Q: What does ML-DFT-r2SCAN give for Dy3Lu2Te7 [C2/m]?
A: The Young's modulus is 70 GPa.